{"formula": "CaGe2LaMg", "sg": "I-4m2", "xc": "ML-r2SCAN", "interband ε_2 at 1.25 eV": 14.7}
{"formula": "As3Nb5", "sg": "Pnma", "xc": "ML-r2SCAN", "interband ε_2 at 1.25 eV": 36.9}
{"formula": "B2GaIr5La2", "sg": "P4/mbm", "xc": "ML-r2SCAN", "interband ε_2 at 1.25 eV": 21.6}
{"formula": "V3Rh", "sg": "Cmcm", "xc": "ML-r2SCAN", "interband ε_2 at 1.25 eV": 57.2}